{"compound": "triclinic LaHf7SiAuO17", "space_group": "P-1, #2", "method": "ML-HSE06 hybrid DFT", "refractive index": 2.1}
{"compound": "monoclinic Ga2LuLaBa2O8", "space_group": "P21, #4", "method": "ML-r2SCAN meta-GGA", "refractive index": 2.0}
{"compound": "orthorhombic CsSiH3", "space_group": "Pnma, #62", "method": "ML-HSE06 hybrid DFT", "refractive index": 1.8}
{"compound": "trigonal ordered In0.5Ga0.5Se0.5S0.5", "space_group": "P3m1, #156", "method": "ML-r²SCAN and r²SCAN+rVV10", "refractive index": 2.6}
{"compound": "rhombohedral AgAsF6", "space_group": "R-3, #148", "method": "ML-HSE06 hybrid DFT", "refractive index": 1.45}
{"compound": "tetragonal AlLi2BS4", "space_group": "I-4, #82", "method": "ML-r²SCANh, of the electrons alone, at long wavelengths", "refractive index": 2.1}
{"compound": "rhombohedral Sc3IO6", "space_group": "R-3, #148", "method": "ML-r2SCAN meta-GGA", "refractive index": 2.1}
{"compound": "orthorhombic Cd2HgS3", "space_group": "Fdd2, #43", "method": "ML-HSE06 hybrid DFT", "refractive index": 2.4}